# Values estimated by a neural network for real and hypothetical materials (not calculations)

With ML-r2SCAN, we obtain for KBaGaTeO6 (F-43m) a hole mass of 2.26 m_e.